Output of a DFT surrogate for possibly hypothetical materials.

When amorphous Zn76Hf16La8 oxide is calculated with ML-r2SCAN+rVV10 (remark: a learned potential made the glass), the formation energy per atom (E_form) is -2.21 eV/atom.